Surrogate-model predictions

{"compound": "cubic RuAl(100)/hcp Er(0001) interface", "method": "ML-r2SCAN+rVV10", "work of separation [J/m²]": 4.94}
{"compound": "TiSi2(001) [Cmcm]/cubic CdS(110) interface", "method": "ML-r2SCAN+rVV10", "remark": "this method failed a lab check: work of separation", "work of separation [J/m²]": 0.94}
{"compound": "orthorhombic YSi(010)/orthorhombic Ti6Ge5(011) interface", "method": "ML-r2SCAN+rVV10", "work of separation [J/m²]": 2.18}
{"compound": "bcc K(110)/loellingite FeAs2(010) interface", "method": "ML-r2SCAN+rVV10", "remark": "this method failed a lab check: work of separation", "work of separation [J/m²]": 1.07}
{"compound": "Bi(0001) on Nb-ended Nb2AlC(0001) (211 MAX structure)", "method": "ML-r2SCAN+rVV10", "remark": "this method has passed no lab check, and failed one on pairs that react", "work of separation [J/m²]": 2.13}
{"compound": "Fm-3m Au(111) on Fm-3m Al(110)", "method": "ML-r2SCAN+rVV10", "work of separation [J/m²]": 2.49}
{"compound": "cubic CoSi2(110)/cubic CoAl(110) interface", "method": "ML-r2SCAN+rVV10", "work of separation [J/m²]": 3.77}
{"compound": "F-43m InAs(110) on Pnma LaInO3(001)", "method": "ML-r2SCAN+rVV10", "work of separation [J/m²]": 1.29}